Surrogate-model predictions

estimated HSE06 hybrid DFT gives B on Al's site next to Zn on La's site in rhombohedral LaAlO3 in R-3c (remark: shallow levels aren't counted) a (+2/+1) thermodynamic transition level above the valence band edge of 0.3 eV.
estimated HSE06 hybrid DFT predicts that a pair made of Fe in an interstitial position and B replacing Hf (Fe_i–B_Hf) in ferroelectric orthorhombic HfO2 (remark: shallow levels aren't counted) has a (+3/+2) thermodynamic transition level below the conduction band edge of 4.87 eV.
ML-estimated HSE06 hybrid DFT gives Fe on Zn's site next to Sb on Zn's site in wurtzite ZnO in P63mc (remark: shallow levels aren't counted) a (+4/+3) thermodynamic transition level above the valence band edge of 0.48 eV.
surrogate HSE06 hybrid DFT predicts that a pair made of Te replacing O and Ta replacing Hf (TeO–TaHf) in hafnon (HfSiO4) has a binding energy Eb (positive if bound) for (Ta_Hf–Te_O)^{×} formed from Ta_Hf^{×} + Te_O^{×} of 0.8 eV.
estimated r2SCAN meta-GGA gives interstitial Ar diffusion in Cu2O in Pn-3m, cubic (cuprite, neutral) a migration barrier of 0.32 eV.
ML-estimated HSE06 hybrid DFT predicts that a pair made of the N self-interstitial and W replacing Al (N_i–W_Al) in wurtzite AlN (remark: shallow levels aren't counted) has a (+3/+2) thermodynamic transition level above the valence band edge of 0.02 eV.
ML-r2SCAN meta-GGA predicts that W migration by the interstitial mechanism in ZnS in F-43m (zinc-blende, charge +2) has a migration barrier of 1.11 eV.
ML-HSE06 hybrid DFT gives a pair made of K in an interstitial position and La replacing Zr (K_i–La_Zr) in monoclinic ZrO2 a binding energy Eb (positive if bound) for neutral defects of 4.78 eV.